(C12H14N2)Cl2 (P-1, #2); ML-r²SCAN + SOC; Eg (r2SCAN+SOC) 2.97 eV